Estimated by a model fitted to DFT

Task: estimate the ML-predicted HSE06 result for Ca on Al's site next to Se on O's site in alpha-Al2O3 (R-3c) (remark: shallow levels aren't counted).
Answer: transition level for 0/-1 relative to the VBM 2.73 eV

Q: What does ML-estimated HSE06 give for a complex of an Ag_Si substitution and a Na atom at an interstitial site in silicon?
A: The binding energy (attraction positive) for Ag_Si(0) + Na_i(+1) → Ag_Si–Na_i(+1) is 0.37 eV.

Task: estimate the ML-HSE06 result for C on Ga's site next to interstitial Ga in β-Ga2O3 (C2/m) (remark: shallow levels aren't counted).
Answer: transition level above valence band (+2/+1) 3.82 eV

Task: estimate the ML-predicted HSE06 result for interstitial In diffusion in SiC (F-43m) (3C, charge +3).
Answer: migration barrier 3.26 eV

Q: What does estimated HSE06 give for a C_Y substitution paired with an extra, interstitial F atom in bixbyite Y2O3?
A: The binding energy (positive if they attract) (C_Y(-3) + F_i(-1) → C_Y–F_i(-4)) is -0.29 eV.

Task: estimate the estimated HSE06 result for a nearest-neighbor pair of a Na_i interstitial and Bi substituting for Ge in diamond-cubic Ge.
Answer: Fermi-level-dependent binding energy at the valence band's top -0.26 eV

Q: What does ML-predicted HSE06 give for a single Se atom replacing P immediately neighbouring Te substituting for P in zinc-blende InP?
A: The binding energy with pair and constituents neutral is -0.32 eV.

Q: What does ML-predicted HSE06 give for a complex of a Ca atom occupying a B site and Y substituting for B in cubic BAs?
A: The charge-neutral pair binding energy is 0.34 eV.